ML estimates for materials that may not exist (not calculations)

We ran ML-r2SCAN on Cu5Zn5In2 [R-3m] and found that its plasma frequency is 6.59 eV. When Mo3Sn [P63/mmc] is calculated with ML-r2SCAN, the plasma frequency is 4.78 eV. We ran ML-r2SCAN on Mo2Rh2Pt [C2/c] and found that its plasma frequency is 3.79 eV. We ran ML-r2SCAN on Mg3MoPt12 [P4/mmm] and found that its plasma frequency is 3.82 eV. We ran ML-r2SCAN on InAg3Pd7S3 [I4] and found that its plasma frequency is 2.66 eV. When Sc4AgIn [C2/m] is calculated with ML-r2SCAN, the plasma frequency is 2.63 eV. When HfZrCu [Cmcm] is calculated with ML-r2SCAN, the plasma frequency is 3.40 eV. When Hf4AuAsN [Cmcm] is calculated with ML-r2SCAN, the plasma frequency is 2.84 eV. We ran ML-r2SCAN on Zr2Ru5Si3 [Cmc21] and found that its plasma frequency is 1.82 eV. When PdInGe2 [Cmcm] is calculated with ML-r2SCAN, the plasma frequency is 5.20 eV. We ran ML-r2SCAN on Mg3Sc13Ga3Pd4 [R-3m] and found that its plasma frequency is 1.55 eV. We ran ML-r2SCAN on Cu5Si2S [P-1] and found that its plasma frequency is 3.91 eV.